# A fitted model's guesses for known or invented materials

With ML-DFT-r2SCAN, we obtain for CrP₂ (chromium diphosphide) (Pnnm, No. 58) a vibrational zero-point energy of 57.4 meV/atom.
With ML-DFT-r2SCAN, we obtain for CaAlFePt6 (P4/mmm) an elastic tensor component C44 of 87.2 GPa.
Calculations on Li₂BiSbSe₄ (P2/m, No. 10) with ML-DFT-HSE06 yield an estimated minimum direct energy gap of 1.32 eV.
With ML-DFT-r2SCAN, we obtain for Gd8BiAl7O24 (P-1) a cohesion energy calculated with SO coupling of 6.57 eV/atom.
Calculations on Ti₄Tl₁₂GeMoSe₂O₁₇ (R3, No. 146) with ML-DFT-r2SCAN yield a maximum shear piezoelectric charge constant of 24.3 pC/N.
Calculations on Bi(011̄2) [R3̄m] on CdP₂(100) [Pna2₁] with ML-r2SCAN+rVV10 with HSE06 band edges (remark: this method failed a lab check) yield a p-type SBH of 0.76 eV.
With ML-DFT-r2SCAN, we obtain for K₃NaBe₂F₈ (P3̄m1, No. 164) a Debye temperature from the first moment of the phonon density of states of 590 K.
Calculations on a neutral N vacancy in Ta3C2N (P-3m1) with ML-DFT-r2SCAN yield a change in total supercell magnetisation on introducing a vacancy of -0.003 μB.